Machine-learning estimates, not calculations

compound	functional	remark	work of separation [J/m^2]
PtGe(101)/Mo2B(101) interface	estimated r2SCAN+rVV10	-	3.61
Zn(0001) on Mo-ended MoB2(0001) (rhombohedral MoB2 structure)	estimated r2SCAN+rVV10	this method has passed no lab check, and failed one on pairs that react	3.31